Estimates, from a fitted model

# ML-estimated room-temperature thermal conductivity [W/(m K)]; ML-estimated enthalpy of formation [eV per atom]; ML-estimated bulk modulus [GPa]; ML-estimated highest phonon frequency [cm⁻¹]
Ti$_{1.7}$Ho$_{0.3}$SbP, 5.7, -1.04, 107, 394
GePdPbSe$_4$, 1.0, -0.40, 29.1, 292
AlIFe2, 7.4, -0.21, 47.2, 360
SrBe$_2$InAs$_3$, 2.9, -0.56, 60, 518
NaGdSe$_2$, 2.2, -1.90, 39.8, 187
Ir$_{0.95}$Hf$_{0.05}$F$_4$, 2.6, -1.63, 27.9, 695
SmCO$_3$, 1.9, -2.76, 104, 1480
Mg$_{0.2}$Fe$_{2.72}$Ge$_{1.02}$Te$_2$, 3.1, -0.21, 47.5, 316
digadolinium carbide, 7.4, -0.42, 56, 342
MgHg$_2$As$_2$, 1.2, -0.19, 54, 222
Pr$_4$Fe$_2$O$_9$, 3.8, -3.07, 134, 668
gallium(II) oxide, 20, -1.99, 95, 635
MgGeSb$_2$, 6.5, -0.16, 49.0, 278
Cs4AgAs2RuF19, 0.69, -2.45, 18.3, 717
NaCuS, 1.5, -0.81, 47.5, 283
Sr3V2(SeO4)4, 1.5, -2.04, 52, 942
Cs$_3$InSe$_3$, 0.51, -1.27, 15.1, 208
CrSiS3, 2.8, -0.86, 40.4, 636
InBi0.142Se0.858, 0.9, -0.51, 36.8, 196
CeNi4As12, 5.5, -0.40, 112, 289
NaLaSi$_2$O$_6$, 2.2, -3.28, 86, 1051
Cu$_3$SbBiS$_6$, 0.8, -0.31, 53, 361
MnLiSb, 4.8, -0.43, 35.2, 294
CsMgF3, 2.3, -3.56, 44.4, 460